Rough figures, taken from calculations and perturbed at random

HfZrO4 (Pc), Ta-on-Hf substitution directly beside Y on the Zr sublattice, an ordered alloy by approximate HSE06 (remark: some electrons of Ta_Hf–Y_Zr(-5) may be the host's own; Ta_Hf–Y_Zr(-5) may not be converged; some electrons of Ta_Hf(-4) may be the host's own) => binding energy (positive if they attract) (Fermi level at the conduction band's bottom) 0.05 eV